Estimates for ideal, clean interfaces

Fm-3m TaC(100) on P63/mmc SrAgP(10-14) by estimated r2SCAN+rVV10 (remark: this method failed a lab check: work of separation) -> work of separation 1 J/m²
Pm-3m MgAg(100) on P63/mmc AuSn(10-11) by estimated r2SCAN+rVV10 -> work of separation 2.2 J/m²